Machine-learning estimates, not calculations

Cu2MgSiSe4(010)/TiO2(101) [I41/amd] interface
functional: surrogate r²SCAN+rVV10
ideal work of separation: 0.29 J m-2

Pm-3m Cu3Au(111) on P-421m BaTe3(101)
functional: surrogate r²SCAN+rVV10
remark: this method failed a lab check: work of separation
ideal work of separation: 1.24 J m-2

TiW(100) [bcc (100)]/BaI2(001) interface
functional: surrogate r²SCAN+rVV10
remark: this method failed a lab check: work of separation
ideal work of separation: 0.83 J m-2

SrMoO4(001)/BeSe(100) interface
functional: surrogate r²SCAN+rVV10
ideal work of separation: 1.18 J m-2

LaPb3(100)/K2Te(111) interface
functional: surrogate r²SCAN+rVV10
remark: this method failed a lab check: work of separation
ideal work of separation: 0.39 J m-2

NdSb(100)/LaZn(111) interface
functional: surrogate r²SCAN+rVV10
ideal work of separation: 1.39 J m-2

NbO(100)/LaZn5(10-10) interface
functional: surrogate r²SCAN+rVV10
ideal work of separation: 2.69 J m-2

MgGeP2(100)/ZnGa2O4(111) interface
functional: surrogate r²SCAN+rVV10
ideal work of separation: 2.25 J m-2